Q: What does an ML model of a learned potential give for melt-quenched amorphous lanthanum germanium yttrium oxynitride (Ge/(La+Ge+Y) = 0.4, Y/(La+Ge+Y) = 0.07, N/(N+O) = 0.27)?
A: The ρ is 5.42 g/cm³.

Q: What does an ML model of a learned potential give for amorphous As23Te77?
A: The ρ is 5.65 g/cm³.

Q: What does an ML model of a learned potential give for amorphous Ge56S24Se20?
A: The ρ is 4.18 g/cm³.

Task: estimate the ML model of a learned potential result for amorphous Si27S73.
Answer: ρ 1.79 g/cm³

Task: estimate the ML model of a learned potential result for melt-quenched amorphous Al0.52La0.39Ge0.09O1.545.
Answer: ρ 4.50 g/cm³

Task: estimate the ML model of a learned potential result for melt-quenched amorphous Si0.14As0.08Te0.09S0.69.
Answer: ρ 2.42 g/cm³

Q: What does an ML model of a learned potential give for melt-quenched amorphous Ge0.55Te0.45?
A: The ρ is 5.32 g/cm³.

Task: estimate the ML model of a learned potential result for melt-quenched amorphous Al0.69Si0.23Sc0.08O1.615.
Answer: ρ 2.81 g/cm³

Task: estimate the ML model of a learned potential result for melt-quenched amorphous Ge0.32As0.26Se0.11S0.31.
Answer: ρ 3.86 g/cm³

Task: estimate the ML model of a learned potential result for amorphous Sb65Ta35 oxide.
Answer: ρ 5.25 g/cm³

Q: What does an ML model of a learned potential give for melt-quenched amorphous Ge0.16As0.29Se0.55?
A: The ρ is 4.14 g/cm³.

Q: What does an ML model of a learned potential give for melt-quenched amorphous silicon scandium lanthanum oxynitride (Sc/(Si+Sc+La) = 0.35, La/(Si+Sc+La) = 0.06, N/(N+O) = 0.37)?
A: The ρ is 3.37 g/cm³.

Q: What does an ML model of a learned potential give for amorphous Si61Sc27La12 oxynitride with 27% N?
A: The ρ is 3.47 g/cm³.

Task: estimate the ML model of a learned potential result for melt-quenched amorphous silicon scandium tantalum oxynitride (Sc/(Si+Sc+Ta) = 0.26, Ta/(Si+Sc+Ta) = 0.06, N/(N+O) = 0.06).
Answer: ρ 2.93 g/cm³

Task: estimate the ML model of a learned potential result for melt-quenched amorphous Si0.65Mg0.25La0.1O1.7.
Answer: ρ 2.87 g/cm³

Q: What does an ML model of a learned potential give for melt-quenched amorphous silicon strontium oxynitride (Sr/(Si+Sr) = 0.14, N/(N+O) = 0.37)?
A: The ρ is 2.91 g/cm³.

Task: estimate the ML model of a learned potential result for melt-quenched amorphous Si0.7La0.18Ti0.12O1.91.
Answer: ρ 3.08 g/cm³

Q: What does an ML model of a learned potential give for amorphous Si84Ta16 oxide?
A: The ρ is 2.97 g/cm³.

Task: estimate the ML model of a learned potential result for amorphous Si54Sc46 oxynitride with 25% N.
Answer: ρ 3.13 g/cm³

Q: What does an ML model of a learned potential give for melt-quenched amorphous magnesium germanium aluminum lanthanum oxynitride (Ge/(Mg+Ge+Al+La) = 0.33, Al/(Mg+Ge+Al+La) = 0.21, La/(Mg+Ge+Al+La) = 0.05, N/(N+O) = 0.4)?
A: The ρ is 3.63 g/cm³.

Task: estimate the ML model of a learned potential result for amorphous Si51Al32Y17 oxide.
Answer: ρ 2.91 g/cm³

Q: What does an ML model of a learned potential give for amorphous Si52Y48 oxide?
A: The ρ is 3.78 g/cm³.

Q: What does an ML model of a learned potential give for amorphous Mg58Si37Y5 oxynitride with 36% N?
A: The ρ is 3.02 g/cm³.

Q: What does an ML model of a learned potential give for melt-quenched amorphous silicon magnesium titanium oxynitride (Mg/(Si+Mg+Ti) = 0.41, Ti/(Si+Mg+Ti) = 0.07, N/(N+O) = 0.27)?
A: The ρ is 2.79 g/cm³.